Rh2Zr3Se7S(11-1) surface in Cm; ML-DFT-r2SCAN; hydrogen adsorption energy calculated with the r²SCAN functional: -0.2 eV
MgRh/SiGe(001) stack; ML-DFT-r2SCAN; γ_int: -0.5 J/m2
ScF3(110) (Pm-3m) on top of ZrGeO4(001) (I4_1/a); ML-r2SCAN+rVV10 with HSE06 band edges; valence-band offset (ScF3 minus ZrGeO4): -2.2 eV
a-N0.9Be0.1O2.35/3C-SiC interface; ML-r2SCAN with hybrid band edges (remark: a learned potential made the glass; this method failed a lab check); CBO (N0.9Be0.1O2.35 relative to 3C-SiC): 2.4 eV
RbNaDy2O4(11-24) surface in P6_3/mmc; ML-DFT-r2SCAN (remark: 4f levels left out); ionisation energy: 4.0 eV
NiW2S6 in P321; ML-DFT-r2SCAN; predicted VBM–CBM gap: 0.5 eV
TeO3 (tellurium trioxide) in R-3c; ML-DFT-HSE06; static relative permittivity: 12
Si1−xGex (x = 0.8125)/Hg0.25Zn0.5Cd0.25S grown on Ge(001); ML-HSE06+SOC (remark: this method failed a lab check); valence-band offset (Si0.1875Ge0.8125 minus Hg0.25Zn0.5Cd0.25S): 1.6 eV
U3Fe2Ge7 in Cmmm, neutral Ge monovacancy, Ge-rich growth conditions; ML-DFT-r2SCAN; formation energy E_f: 1.2 eV
SBrCl3 in Cc; ML-DFT-HSE06; predicted VBM–CBM gap: 3.3 eV
Hg2Bi2Se5 in P-3m1; ML-r2SCAN+rVV10; average LTC at room temperature excluding isotope scattering, from r2SCAN Boltzmann transport calculations: 1.0 W/mK
a-TaLaBaOx (Ta:La:Ba = 48:35:17); ML-DFT-r2SCAN (remark: a learned potential made the glass); DC dielectric constant: 18
MgBe2Se3 in Cc; ML-DFT-r2SCAN (remark: without LO-TO splitting); maximum zone-center phonon frequency (no LO-TO splitting): 510 cm⁻¹
monolayer MoS2 supported on Fe(100); ML-r2SCAN+rVV10 with HSE06 band edges (remark: this method failed a lab check); n-type SBH: 0.5 eV
AgSbF6 (silver hexafluoroantimonate) in R-3; ML-DFT-r2SCAN; conduction-band effective mass: 0.6 m₀
Ba8Cr7UO32 in P1; ML-evGW0; predicted VBM–CBM gap: 5.3 eV
K3PO4 (tripotassium phosphate) in Pnma; ML-DFT-r2SCAN; static relative permittivity: 7
Co2Si/GaSb(001) stack; ML-DFT-r2SCAN; γ_int: 1.5 J/m2
Ag2PbMgO6 in P-1; ML-DFT-r2SCAN; electronic dielectric permittivity εel (r2SCAN meta-GGA): 7.7
NiHf2Ga2 in P21/m; ML-DFT-r2SCAN; predicted VBM–CBM gap: 0.0 eV
a-BiTaOx (Bi:Ta = 51:49); ML-r2SCAN+rVV10 (remark: a learned potential made the glass); energy of formation: -2.3 eV per atom
CsRbSc2O4 in P4/nmm; ML-r2SCAN+rVV10; hole mass: 2.8 m₀
a-Al-Hf-O-N (cation ratio Al:Hf = 51:49, N/(N+O) = 0.47); ML-DFT-r2SCAN (remark: a learned potential made the glass); DC dielectric constant: 17
monolayer WSe2 supported on Sb(0001); ML-r2SCAN+rVV10; unrelaxed work of adhesion: 0.3 J/m2
a-Si-Ta-O-N (cation ratio Si:Ta = 81:19, N/(N+O) = 0.08); ML-DFT-r2SCAN (remark: a learned potential made the glass); ΔEf: -2.7 eV per atom
Ba12CaPt5O18(001) surface in P-1; ML-DFT-r2SCAN; ionisation energy: 1.8 eV
Cmcm CaAg(010) on Fm-3m Cu(110); ML-r2SCAN+rVV10 (remark: this method failed a lab check); ideal work of separation: 2.1 J/m2
Cu2ZnGeTeS3 in Cm, Ni replacing Cu; an ML model of the study of a defect (r2SCAN, against HSE06's band edges) (remark: further charges may be stable); defect formation enthalpy at mid-gap EF under the growth conditions most favourable to the defect: 0.7 eV
CuAl(001) (C2/m)/RbCl(100) (Fm-3m); ML-r2SCAN+rVV10 (remark: this method failed a lab check); ideal work of separation: 0.5 J/m2
Ta (tantalum) in Im-3m, dilute Ir impurity; ML-DFT-r2SCAN; enthalpy of dissolution of the solute from its elemental form: -1.9 eV
KTaO3/LaScO3 grown on Ba0.5Sr0.5TiO3(001); an ML model of a dielectric-dependent hybrid+SOC (remark: this method failed a lab check); conduction-band offset (LaScO3 minus KTaO3): 2.6 eV
LaCu2AlS4 in I222, N replacing S, at the chemical potential limit most favorable to the defect; ML-r2SCAN+rVV10 with HSE06 band edges (remark: further charges may be stable); defect formation energy at mid-gap: 2.0 eV